Within an ML model of a dielectric-dependent hybrid+SOC, the LaAl0.25Y0.75O3/Sr0.5Ca0.5SnO3 interface on GdScO3(001) (remark: this method failed a lab check) is found to have a VBO (LaAl0.25Y0.75O3 relative to Sr0.5Ca0.5SnO3) of 0.87 eV.